Machine-learning estimates, not calculations

Within ML-r²SCAN+rVV10, a fcc Pt (111)/hexagonal LaGa$_2$ (10-12) junction is found to have a W$_{sep}$ of 3.61 J m-2. Within ML-r²SCAN+rVV10, Cmcm TiSi2(001) on P-3m1 MgAl2C2(10-11) (remark: this method failed a lab check: work of separation) is found to have a W$_{sep}$ of 1.81 J m-2. a tetragonal TaP (001)/cubic SrN$_2$O$_6$ (100) junction was studied in ML-r²SCAN+rVV10 (remark: this method failed a lab check: work of separation), where its W$_{sep}$ equals 3.38 J m-2. Within ML-r²SCAN+rVV10, a hexagonal Zn (10-10)/cubic Ca$_3$SnO (110) junction (remark: this method failed a lab check: work of separation) is found to have a W$_{sep}$ of 1.28 J m-2.